Q: What does ML-r2SCAN+U and HSE06 give for double perovskite Sr2MnTeO6 (space group P21/c)?
A: The static relative permittivity is 15.6.

Q: What does ML-r2SCAN+U give for Sm2CoAlO6 (space group R-3)?
A: The static relative permittivity is 19.9.

Q: What does ML-r2SCANh give for La3In5Se12 (space group Ia-3d)?
A: The static relative permittivity is 14.7.

Q: What does ML-r2SCAN and HSE06 give for Sr3AlAs3 (space group Cmce)?
A: The static relative permittivity is 15.7.

Task: estimate the ML-r2SCAN+U and HSE06 result for NVO3 (space group P21/m).
Answer: static relative permittivity 10.3

Q: What does ML-r2SCAN give for magnesium selenide (space group P63mc)?
A: The static relative permittivity is 6.7.

Q: What does ML-r2SCAN+U, with HSE06's ε∞ give for Cs4NbSb3W4O24 (space group Cc)?
A: The static relative permittivity is 22.2.

Task: estimate the ML-r2SCAN result for Cs2S2N3·H2N (space group C2/m).
Answer: static relative permittivity 6.15

Q: What does ML-r2SCAN give for BaSn2O5 (space group Cmcm)?
A: The static relative permittivity is 14.3.

Q: What does ML-r2SCAN and r2SCAN+rVV10 give for LiBaInTe2 (space group R3m)?
A: The static relative permittivity is 15.9.

Q: What does ML-r2SCAN and r2SCAN+rVV10 give for Sr2Mg3S5 (space group Cmcm)?
A: The static relative permittivity is 15.2.

Task: estimate the ML-r2SCAN and r2SCAN+rVV10 result for C11H12N2S (space group P-1).
Answer: static relative permittivity 4.06

Task: estimate the ML-r2SCAN+U and HSE06 result for TcScCr(NO4)2 (space group P-1).
Answer: static relative permittivity 10.2

Q: What does ML-r2SCAN+U give for Ca6FeCr5O24 (space group I-4m2)?
A: The static relative permittivity is 9.6.

Task: estimate the ML-r2SCAN and HSE06 result for CuAuB2Se4 (space group I-4).
Answer: static relative permittivity 10.8

Task: estimate the ML-r2SCAN result for CdAu2(SO4)4 (space group C2/m).
Answer: static relative permittivity 5.92

Q: What does ML-r2SCAN give for BaAg2S2 (space group I4/mmm)?
A: The static relative permittivity is 25.7.

Task: estimate the ML-r2SCAN, with HSE06's ε∞ result for strontium lutetium oxide (space group P42/mbc).
Answer: static relative permittivity 15.3

Task: estimate the ML-r2SCANh result for Sr3ZrTe3Se8 (space group Pm).
Answer: static relative permittivity 28.2

Q: What does ML-r2SCAN give for La2NdGaO6 (space group P321)?
A: The static relative permittivity is 26.7.

Task: estimate the ML-r2SCAN and HSE06 result for 6H-perovskite Ba3HoRu2O9.
Answer: static relative permittivity 24.4

Q: What does ML-r2SCAN and r2SCAN+rVV10 give for Cs3AlP2 (space group C2/c)?
A: The static relative permittivity is 11.0.

Q: What does ML-r2SCAN give for calcium titanate (space group Pm-3m)?
A: The static relative permittivity is 204.

Q: What does ML-r2SCAN+U, with HSE06's ε∞ give for Li2CoZrO4 (space group Pc)?
A: The static relative permittivity is 13.8.

Task: estimate the ML-r2SCAN and r2SCAN+rVV10 result for Sb(CH3)(N3)2 (space group P-1).
Answer: static relative permittivity 7.7

Q: What does ML-r2SCAN give for scandium oxyorthosilicate (space group Cmcm)?
A: The static relative permittivity is 11.8.

Task: estimate the ML-r2SCANh result for CaMgC2N4 (space group P-1).
Answer: static relative permittivity 8.8

Task: estimate the ML-r2SCAN+U, with HSE06's ε∞ result for BiFeVO5 (space group P-1).
Answer: static relative permittivity 17.8

Task: estimate the ML-PBEsol result for CaTm2CuN2O2 (space group P212121).
Answer: static relative permittivity 24.2

Q: What does ML-r2SCAN+U and HSE06 give for Ni3W2O8(TeO3) (space group P21/c)?
A: The static relative permittivity is 11.1.

Q: What does ML-r2SCAN give for GdInO3 (space group P63cm)?
A: The static relative permittivity is 13.0.

Q: What does ML-r2SCAN give for Ba3AlO4F (space group I4/mcm)?
A: The static relative permittivity is 22.0.